{"formula": "SrCeN2(10-14) [R-3m]/GaSe(0001) [P63/mmc] junction", "xc": "ML-r2SCAN+rVV10", "interface dipole [eV]": -0.75}
{"formula": "GaP(110) [F-43m]/InP(110) [F-43m] junction", "xc": "ML-r2SCAN+rVV10", "interface dipole [eV]": 0.20}
{"formula": "BaZnOS(010) [Cmcm]/Te(10-10) [P3121] junction", "xc": "ML-r2SCAN+rVV10", "interface dipole [eV]": 0.02}
{"formula": "Ba2SnO4(001) [I4/mmm]/BaZrO3(100) [Pm-3m] junction", "xc": "ML-r2SCAN+rVV10", "interface dipole [eV]": -1.77}